Estimated by a model fitted to DFT

Within ML-predicted r2SCAN, diffusion of O-site N via O vacancies in monoclinic HfO2 in No. 14 (singly positive) is found to have a migration barrier of 2.26 eV.